Crystal, Symmetry, System, Functional, Remark, Result
NbNiPd2Ga4, R-3m, -, ML-r²SCAN, -, estimated band-gap energy 0.00 eV
Cr2OSe, P21/m, -, ML-r²SCAN, -, high-frequency dielectric constant ε∞ (r2SCAN) 8.8
Bi2AsS2, C2/m, point defect P(S), ML-r2SCAN+rVV10 with HSE06 band edges, further charges may be stable, (0/-1) thermodynamic transition level above the valence band edge 0.00 eV
Be dissolved in Ni at 450 K, -, -, ML-r²SCAN, -, grain boundary segregation free energy -0.39 eV